Rough figures, taken from calculations and perturbed at random.

Within approximate r2SCAN meta-GGA, the energy on the Al site in the first atomic layer of AlAs relative to the main interface site for Ge in place of Al or Ga at the interface of AlAs on GaAs(001) (1.56×10¹⁴ per cm²) comes to about 0.0 eV.
When Cl_i at the GaAs/Ge(110) heterointerface (1.46×10¹⁴ per cm²) is treated with approximate r2SCAN meta-GGA, the energy of the interstitial configuration in the interior of germanium, measured from the primary interface site is 0.4 eV.
The approximate r2SCAN meta-GGA result for the energy on the In site in the first atomic layer of InP relative to the main interface site of Sc in place of Al or In at the interface of In0.5Al0.5As on InP(001) (1.43×10¹⁴ per cm²) is about 0.09 eV.
Note that the approximate r2SCAN meta-GGA relative energy E_rel on an interior Si lattice site (main interface site taken as zero) for As replacing Ge or Si at the interface between Si0.5Ge0.5 and the Si(111) substrate (1.95×10¹⁴ per cm²) (remark: the alloy is an ordered stand-in) is 0.03 eV.
At the approximate HSE06 hybrid DFT level, the energy of the interstitial configuration in the interior of germanium, measured from the primary interface site for Cu_i at the GaAs/Ge(001) heterointerface (1.55×10¹⁴ per cm²) (remark: another sort of site lies lower) is 0.1 eV.
With approximate r2SCAN meta-GGA, the relative energy E_rel on an interior Si lattice site (main interface site taken as zero) for P replacing Ge or Si at the interface between Si0.5Ge0.5 and the Si(001) substrate (1.69×10¹⁴ per cm²) (remark: the alloy is an ordered stand-in) is 0.03 eV.
For the In0.25Ga0.75As/GaAs(001) heterojunction with an interfacial P_As defect (1.56×10¹⁴ per cm²), approximate HSE06 hybrid DFT gives the E(As site, bulk In0.25Ga0.75As) − E(main interface site) as -0.02 eV.
For Fe replacing Al or Ga at the interface of Al0.25Ga0.75N grown on GaN(0001) (2.85×10¹⁴ per cm²), we find the approximate r2SCAN meta-GGA ΔE (substituting for Ga in Al0.25Ga0.75N atomic layer 2, relative to the main interface site) to be -0.01 eV.
Approximate r2SCAN meta-GGA predicts the E(As site, bulk In0.5Al0.5As) − E(main interface site) for the In0.5Al0.5As/In0.5Ga0.5As(001) heterojunction with an interfacial O_As defect (1.44×10¹⁴ per cm²) to be about 0.1 eV.
As for B replacing Al or Ga at the interface of AlN grown on GaN(0001) (2.85×10¹⁴ per cm²), the energy on the Ga site in the first atomic layer of GaN relative to the main interface site with approximate HSE06 hybrid DFT comes out at 0.0 eV.
Checked the approximate HSE06 hybrid DFT energy difference ΔE when replacing Ga in the fourth GaAs atomic layer, measured from the main interface site for Zn replacing Al or Ga at the interface of AlAs grown on GaAs(001) (1.56×10¹⁴ per cm²) and got 0.0 eV.
